Sb(0001) on top of ZrO₂(210) (polar orthorhombic hafnia structure) was studied in ML-r²SCAN+rVV10 with HSE06 band edges, where its electron barrier equals 2.46 eV.
Re(0001) on LaInO3(001) (orthorhombic perovskite structure) was studied in ML-r²SCAN+rVV10 with HSE06 band edges, where its electron barrier equals 1.23 eV.
Within ML-r²SCAN+rVV10 with HSE06 band edges, Sn(100) on top of La-ended La₂SiO₅(010) (X1 oxyorthosilicate type) is found to have an electron barrier of 2.42 eV.
Al(111) on ZrO2(100) (polar orthorhombic hafnia structure) was studied in ML-r²SCAN+rVV10 with HSE06 band edges, where its electron barrier equals 1.12 eV.
Al₃Sc(111) on top of Sr-ended SrZrO₃(101) (orthorhombic perovskite type) was studied in ML-r²SCAN+rVV10 with HSE06 band edges, where its electron barrier equals 1.03 eV.
Within ML-r²SCAN+rVV10 with HSE06 band edges, Cr(110) on LaInO3(010) (orthorhombic perovskite structure) is found to have an electron barrier of 1.00 eV.
CoAl(110) on top of BaF₂(111) (fluorite type) was studied in ML-r²SCAN+rVV10 with HSE06 band edges, where its electron barrier equals 3.04 eV.
Mo(110) on top of BeAl₂O₄(100) (olivine type) was studied in ML-r²SCAN+rVV10 with HSE06 band edges, where its electron barrier equals 4.62 eV.
Within ML-r²SCAN+rVV10 with HSE06 band edges, W(110) on top of Sn-ended CaSnO₃(010) (orthorhombic perovskite type) is found to have an electron barrier of 0.81 eV.
Nb(110) on KBr(110) (rock salt structure) was studied in ML-r²SCAN+rVV10 with HSE06 band edges, where its electron barrier equals 1.28 eV.
Within ML-r²SCAN+rVV10 with HSE06 band edges, Ru(0001) on top of LiTaO₃(112̄0) (lithium niobate type) is found to have an electron barrier of 1.68 eV.
Al₃Sc(111) on top of Y₂Si₂O₇(111) (thortveitite type) was studied in ML-r²SCAN+rVV10 with HSE06 band edges, where its electron barrier equals 1.93 eV.
CuPd(110) on top of SnO₂(100) (rutile type) was studied in ML-r²SCAN+rVV10 with HSE06 band edges, where its electron barrier equals -0.14 eV.
Within ML-r²SCAN+rVV10 with HSE06 band edges, Rh(111) on MgTiO3(0001) (ilmenite structure) is found to have an electron barrier of 2.28 eV.
Within ML-r²SCAN+rVV10 with HSE06 band edges, Bi(0001) on Sn-ended CaSnO3(010) (orthorhombic perovskite structure) is found to have an electron barrier of 1.43 eV.
Within ML-r²SCAN+rVV10 with HSE06 band edges, RuAl(110) on top of GeO₂(110) (rutile structure) is found to have an electron barrier of 0.80 eV.